# Values estimated by a neural network for real and hypothetical materials (not calculations)

Q: What does ML-r²SCAN with HSE06 band edges give for interstitial Mg in MgGe2AsF9 in P1 (in the growth that favours it most) (remark: further charges may be stable)?
A: The formation energy ΔEf with the Fermi level at the center of the bandgap is 3.2 eV.

Q: What does ML-r2SCAN give for the interface between crystalline WZr and HfO2, with 2 interfacial O atoms per nm² (remark: a learned potential made the glass; this method failed a lab check)?
A: The metal gate effective work function is 3.7 eV.

Task: estimate the ML-r2SCAN result for the (110) surface of Pt2ZrHf in Fm-3m.
Answer: surface formation energy 1.5 J/m²

Q: What does ML-r2SCAN give for orthorhombic RbAg2NbSe4 in Ama2?
A: The electronic contribution to the dielectric constant from r2SCAN is 5.2.

Task: estimate the ML-r²SCAN+rVV10 with HSE06 band edges result for monolayer GaTe in contact with TiN(110) (remark: this method failed a lab check).
Answer: n-SBH 0.4 eV

Task: estimate the ML-r²SCAN+rVV10 with HSE06 band edges result for R-3m CuRhO2(10-14) on P63/mmc InSe(0001).
Answer: valence band offset of CuRhO2 with respect to InSe -0.1 eV

Task: estimate the ML-r²SCAN+rVV10 with HSE06 band edges result for P63/mmc GaS(0001) on R-3m NaErS2(10-11), fit 3 (remark: 4f levels left out).
Answer: valence band offset of GaS with respect to NaErS2 -0.2 eV

Task: estimate the ML-r²SCAN+rVV10 result for a dilute Mn dopant in monoclinic Bi in C2/m.
Answer: solution energy relative to the elemental solute 0.7 eV